compound & method & remark & work of separation [J/m²] \\
\hline
film of Cu(111) on VB(111) & ML-r²SCAN+rVV10 & this method failed a lab check & 3.76 \\
Ca(111) on IrO2(110) (rutile structure) & ML-r²SCAN+rVV10 & this method failed a lab check & 4.19 \\
film of Cu3Au(111) on PdCoO2(01−12) & ML-r²SCAN+rVV10 & this method failed a lab check & 1.92 \\
Cd(0001) on Sc2O3(110) (bixbyite structure) & ML-r²SCAN+rVV10 & this method failed a lab check & 0.69 \\
Sn(100) on V2O5(001) (shcherbinaite structure) & ML-r²SCAN+rVV10 & this method failed a lab check & 0.69 \\
Pb(111) on V-ended V2AlC(0001) (211 MAX structure) & ML-r²SCAN+rVV10 & this method failed a lab check & 2.72 \\
film of Ta(110) on TaN-terminated tungsten carbide-structured TaN(10−11) & ML-r²SCAN+rVV10 & this method failed a lab check & 4.25 \\
Co(0001) on TiAl-ended Ti3AlN(001) (antiperovskite structure) & ML-r²SCAN+rVV10 & this method failed a lab check & 3.80 \\